Crystal  Symmetry  Theory  ρ(300 K) [μΩ-cm]
ZrCdGa  P-6m2  ML-r2SCAN  33.4